This document contains no calculations or measurements, only machine-learned estimates of what each named method would give. Some random noise has been added.

For reference, the ML-HSE06 sequential binding energy (energy with which the preformed neutral cluster holds one further neutral interstitial) for the Zn interstitial held at the As3V complex in Ge (Fd-3m) is 4.0 eV.
The ML-HSE06 functional places the neutral-interstitial binding energy for interstitial Al held at a vacancy with four B on neighbouring lattice sites in Ge (Fd-3m) at 5.26 eV.
The ML-HSE06 functional places the binding energy for a single Cu interstitial with interstitial F as its nearest neighbour in Si (remark: all defects neutral) at 0.8 eV.
Using ML-HSE06, we find that the attachment energy (one extra neutral interstitial joining a neutral cluster, positive if bound) for Ge (Fd-3m) containing the Pd_i defect attached to a monovacancy with three In substituted in its first shell is about 2.0 eV.
If ML-HSE06 is used for the complex formed when a single Ni interstitial joins a single P2V defect in Ge (Fd-3m) (remark: all defects neutral), the resulting incremental interstitial binding energy is 3.77 eV.
ML-HSE06 | the nearest-neighbour configuration of the Zn_Ge substitutional defect and an extra O atom between lattice sites in Ge (remark: all defects neutral) | pair binding energy | 0.47 eV
Our ML-HSE06 estimate of the total neutral-cluster binding energy for the Te2As2V complex in Ge is 7.7 eV.
With the ML-HSE06 functional, the full dissociation energy (cost of separating the cluster into a vacancy and individual dopants, all neutral) for a vacancy whose nearest neighbours include one S and one Sn in silicon works out to about 3.8 eV.
The table lists the ML-HSE06 neutral complex binding energy for Cr at an interstitial site adjacent to Mn on the Ge sublattice in SiGe, ordered as zinc blende (the real alloy is random) as about 2.3 eV.
For reference, the ML-HSE06 binding energy (energy released when two neutral defects form a neutral pair) for the first-neighbour pair formed by the Na-on-Si substitution and substitutional Sn on the Si site in silicon is 1.1 eV.
Turning to a single Bi atom replacing Si adjacent to Bi on the Si sublattice in SiGe (F-43m), the ML-HSE06 neutral complex binding energy amounts to about 0.3 eV.
